Q: What does ML-r²SCAN give for Si–La–O glass (22.4 at.% Si, 13.1 at.% La and 64.5 at.% O) (remark: a learned potential made the glass)?
A: The formation energy is -3.24 eV/atom.

Q: What does ML-r²SCAN on a learned potential's paths give for Y_{i} diffusion in CaY in Pm-3m (path: the easiest)?
A: The migration barrier is 0.25 eV.

Q: What does ML-PBEsol give for the (10-17) face of La2Ni3Ir in R-3m?
A: The work function is 2.97 eV.

Task: estimate the ML-r²SCAN+rVV10 with HSE06 band edges result for a hexagonal MnBi(10-10) contact to trigonal GeO2(10-11) (remark: this method failed a lab check).
Answer: electron barrier 0.98 eV

Task: estimate the ML-r²SCAN+U result for CdMn2(PO4)(P2O7) in C2/c.
Answer: bulk modulus 101 GPa

Q: What does ML-r²SCAN give for Ca3V on amorphous SiO2 (remark: a learned potential made the glass)?
A: The unrelaxed work of separation is 3.11 J/m².

Task: estimate the ML-r²SCAN+rVV10 with HSE06 band edges result for P-6m2 WN(0001) on P21/m HfS3(001) (remark: this method failed a lab check).
Answer: electron barrier 0.09 eV

Task: estimate the ML-r²SCAN+rVV10 with HSE06 band edges result for the interface between Pb(111) and rock salt-type LiF(001).
Answer: electron barrier 6.00 eV

Task: estimate the ML-r²SCAN+rVV10 result for RuTe3Cl8 in P-1.
Answer: hole mass 6.4 m_e

Q: What does an ML model of a dielectric-dependent hybrid with spin–orbit coupling give for the AgTa0.75Nb0.25O3/SrZr0.5Sn0.5O3 heterojunction (substrate: NaTa0.25Sb0.75O3(001)) (remark: this method failed a lab check)?
A: The hole barrier from the first layer into the second is 1.43 eV.

Q: What does ML-r²SCAN with HSE06 band edges give for Cu in an interstitial position (Cu_{i}) in MgF2 in P4_2/mnm (remark: further charges may be stable)?
A: The transition level above valence band (0/-1) is 8.28 eV.

Task: estimate the ML-r²SCAN and r²SCAN+rVV10 result for YAgTeS in R-3m.
Answer: static dielectric constant 15.8